Estimates, from a fitted model

Columns: ML-estimated energy gap [eV]; ML-estimated modulus of compression [GPa]; ML-estimated highest phonon frequency ω_max [meV]
Hg7.5As4Br0.3Cl5.7 | 1.84 30.3 35.7
Cu0.55Ga0.2Ge0.8S2 | 2.02 47.6 53.5
Ca0.95Sr0.05Te | 3.72 41.2 23.1
NaAg2Br3 | 3.16 26.1 17.3
Rb2Hg3Si2S8 (space group P-1) | 2.85 23.0 72.5
CsPb0.9Sn0.1I3 | 1.63 12.7 14.3
Zn0.66Cd0.44Cu0.925Ag0.925SnS4.1 | 1.47 61 43.9
Si6Mn6H12Se24 | 2.93 29.6 177
CuSb0.95Tl0.05TeSe | 0.66 43.1 24.8
Cd(HSe)2 | 2.75 17.7 295
Na2.4K0.6YC3O9 | 5.96 49.8 187
SbS2 | 1.65 29.3 52.9
Rb3Ca3Sb5O15 | 3.21 105 91.8
In3AsS3 | 1.66 34.3 42.1
Sn2SbS1.53Se0.47I3 | 1.55 20.6 34.6
YbTe0.85S0.15 | 1.45 48.2 21.2
Zr0.97P0.03O2 | 5.41 188 94.7
ErZn3P3 | 0.86 76 42.2
SrLi4(LaO3)2 | 5.21 90 82.4
ordered Cd0.5Hg0.5O2C2N2 | 4.00 24.1 266
As2CaCdSr | 1.26 48.1 26.6
Eu0.0335Ca3.3165La0.66Bi3 | 0.29 41.1 24.2
Na2S4SiZn | 3.83 36.3 68.3
BaCeAu0.2Cu0.8S3 | 1.82 55 38.5
Ge0.96Si0.04C | 2.50 192 104
B0.99Ga0.01P | 2.15 169 100
Cs4K3B7O14 | 5.66 32.0 187
Cd(NdTe2)2 | 1.13 43.1 20.7
Sr2SnTe2Se2 | 1.11 30.2 28.5
CeV2BrO9 | 2.47 47.5 120
Sb3TlPbS6 | 1.46 27.5 39.5
Sr2PbGe2S6O | 2.68 44.2 80.4